Estimated by a model fitted to DFT

Formula, Theory, Remark, Work of separation [J/m²]
hexagonal NbB2 (10-11)/orthorhombic Ag2SiO3 (011) junction, surrogate r²SCAN+rVV10, this method failed a lab check: work of separation, 2.01
tetragonal TaRu (101)/cubic Au (100) junction, surrogate r²SCAN+rVV10, -, 3.61
cubic Cu2O (110)/cubic Gd2O3 (110) junction, surrogate r²SCAN+rVV10, -, 1.8
hexagonal YCu5 (10-10)/orthorhombic TcP3 (100) junction, surrogate r²SCAN+rVV10, this method failed a lab check: work of separation, 2.61
Pm-3m NiAl(110) on Aea2 Si2CN4(100), surrogate r²SCAN+rVV10, this method failed a lab check: work of separation, 1.27
orthorhombic Sb2Se3 (101)/tetragonal AgInS2 (110) junction, surrogate r²SCAN+rVV10, -, 0.34
tetragonal TaMoN (001)/tetragonal LiOH (001) junction, surrogate r²SCAN+rVV10, this method failed a lab check: work of separation, 0.62
P4/mbm Nb3B2(100) on P63/mmc Co(10-10), surrogate r²SCAN+rVV10, -, 4.46
Immm LiC(112) on P21/c As2Se3(010), surrogate r²SCAN+rVV10, -, 0.3
P-3m1 Ta2C(01-11) on Cmce CoGe2(110), surrogate r²SCAN+rVV10, -, 3.64
monoclinic YTaO4 (010)/cubic BaO (100) junction, surrogate r²SCAN+rVV10, -, 0.66
rhombohedral Bi (01-12)/rhombohedral Zr3O (10-11) junction, surrogate r²SCAN+rVV10, -, 2.28